Surrogate-model predictions

compound; method; remark; work of separation [J/m²]
orthorhombic IrSi(011)/trigonal Tm2O2S(01-11); surrogate r2SCAN+rVV10; this method failed a lab check: work of separation; 1.54
F-43m CdTe(110) on Pnma GeSe(100); surrogate r2SCAN+rVV10; -; 0.27
Al(111) on a NbC(001) substrate; surrogate r2SCAN+rVV10; this method has passed no lab check, and failed one on pairs that react; 1.75
hexagonal YSi2(10-10)/monoclinic Ni5Ge3(100); surrogate r2SCAN+rVV10; -; 3.36
orthorhombic Pb3O4(110)/trigonal La2O2S(0001); surrogate r2SCAN+rVV10; -; 0.6
orthorhombic Ag3PS4(100)/tetragonal CaMoO4(101); surrogate r2SCAN+rVV10; -; 0.51
rhombohedral KYS2(0001)/cubic CdF2(111); surrogate r2SCAN+rVV10; -; 0.35
orthorhombic CdP2(100)/rhombohedral RbSmO2(10-14); surrogate r2SCAN+rVV10; -; 0.68
cubic Ir(100)/cubic TiRu(100); surrogate r2SCAN+rVV10; -; 6.57
hexagonal WC(10-11)/orthorhombic Ni2Ge(101); surrogate r2SCAN+rVV10; -; 4.18
Rh(001) on a HfSi(210) substrate; surrogate r2SCAN+rVV10; this method has passed no lab check, and failed one on pairs that react; 5.29
monoclinic Ir4Si5(001)/rhombohedral PdCoO2(01-12); surrogate r2SCAN+rVV10; -; 2.88
hexagonal Zr5Al3C(0001)/tetragonal TiAl(001); surrogate r2SCAN+rVV10; -; 3.79
hexagonal PtSn(10-11)/cubic CoAl(110); surrogate r2SCAN+rVV10; -; 2.9
I4/mmm Hf3Te2(001) on Pnma Co2Si(001); surrogate r2SCAN+rVV10; -; 1.08
cubic YSb(100)/orthorhombic PtO2(110); surrogate r2SCAN+rVV10; this method failed a lab check: work of separation; 2.53
cubic NdCd(110)/cubic SrMg(100); surrogate r2SCAN+rVV10; -; 1.39
cubic Cu(110)/hexagonal Pd2Si(11-21); surrogate r2SCAN+rVV10; -; 2.93
P4/mmm FePt(101) on P-3m1 SiTe2(01-11); surrogate r2SCAN+rVV10; -; 1.96
I4/mmm ZrAl3(001) on R-3m RbTmS2(10-11); surrogate r2SCAN+rVV10; this method failed a lab check: work of separation; 0.76
cubic PtIn2(111)/hexagonal Ti3Al(10-10); surrogate r2SCAN+rVV10; -; 2.6
tetragonal CuBS2(110)/orthorhombic Au2O3(110); surrogate r2SCAN+rVV10; -; 2.15
hexagonal Ti3AlC2(0001)/hexagonal WC(10-11); surrogate r2SCAN+rVV10; -; 4.87
cubic TiW(111) [bcc (111)]/cubic Na(111); surrogate r2SCAN+rVV10; -; 1.23